# A fitted model's guesses for known or invented materials

We ran ML-r2SCAN+rVV10 on CaLi2S4Sn in I-42m and found that its B_0 is 42.6 GPa. When BaCa2O6Sr(11-23) surface in P63/mmc is calculated with ML-r²SCAN, the γ_surf is 0.80 J m-2. When a vacant O site in O5PTa in P212121 is calculated with ML-DD-RSH-CAM (remark: further charges may be stable), the ε(0/1+) − E_v is 5.52 eV. We ran ML-r2SCAN+rVV10 with HSE06 band edges on Sb(0001) on Hf-ended SrHfO3(010) (orthorhombic perovskite structure) and found that its electron barrier height is 3.36 eV. We ran ML-r2SCAN+rVV10 on LiRb2H3 in P-3m1 and found that its ΔH_f is -0.32 eV atom⁻¹. When Cu2GeHf(001) surface in Cmcm is calculated with ML-r²SCAN, the γ_surf is 1.63 J m-2. We ran ML-r2SCAN+rVV10 on monolayer PbI2 on Ag(110) and found that its unrelaxed work of adhesion is 0.43 J m-2. We ran ML-r²SCAN on the Mo2N/InAs(001) interface and found that its interface energy E_int is 1.01 J m-2. When amorphous Al93Mg7 oxynitride with 36% N is calculated with ML-HSE06 (remark: a learned potential made the glass), the predicted bandgap energy with band tails included is 3.75 eV. When CuNa2O6Pt2 in C2/m is calculated with ML-r2SCAN+U, the ΔH_f is -1.13 eV atom⁻¹. When AsTi6Zn in Pm-3 is calculated with ML-r2SCAN+rVV10, the shear modulus is 67 GPa. When crystalline AuTc on amorphous HfO2 with 4.5 O/nm² between them is calculated with ML-r²SCAN (remark: a learned potential made the glass), the unrelaxed W_sep is 2.47 J m-2. When CdMg2(001) surface in I4/mmm is calculated with ML-r²SCAN, the work function φ is 3.54 eV. When MgO6Ra2U in Fm-3m is calculated with ML-r²SCAN, the ΔH_f is -3.25 eV atom⁻¹. We ran ML-r2SCAN+rVV10 with HSE06 band edges on Sn on Sb's site in Al2BiSb in I-42d (remark: further charges may be stable) and found that its acceptor ionization energy (1-/0) is 0.05 eV. When interstitial Mg in MgNaN2 in P4/nmm (in the growth that favours it most) is calculated with ML-r2SCAN with HSE06 band edges (remark: further charges may be stable), the E_form (E_F at midgap) is 3.17 eV. We ran ML-r2SCAN+rVV10 with HSE06 band edges on monolayer PtTe2 in contact with 1T-TaSe2 (remark: this method failed a lab check) and found that its electron barrier height is 0.79 eV. We ran ML-r²SCAN on Au3Ge5Sr2 in Ibam and found that its ΔH_f is -0.46 eV atom⁻¹. We ran ML-HSE06 on Bi5Mn6Nb5Ni4O30 in Pnma and found that its high-frequency dielectric constant is 5.13. When F-43m NdPdBi(110) on top of Fm-3m SnF3(110) is calculated with ML-r2SCAN+rVV10 (remark: this method failed a lab check), the work of separation is 1.32 J m-2. When substitutional S on the Se site in La4N2Se3 in C2/c (in the growth that favours it most) is calculated with ML-r2SCAN+rVV10 with HSE06 band edges (remark: further charges may be stable), the E_form (E_F at midgap) is 0.13 eV. When P-3m1 SrZn2As2(0001) on top of P63/mmc MoTe2(0001), fit 2 is calculated with ML-r2SCAN+rVV10 (remark: this method failed a lab check), the work of separation is 0.40 J m-2. We ran ML-RPBE on Au23Co24Os(110) surface in Cm and found that its N adsorption energy (RPBE) is 0.46 eV. When a neutral Ca vacancy in CaBiO4 in P2/c (Ca-rich) is calculated with ML-r²SCAN, the formation energy E_f is 10.53 eV.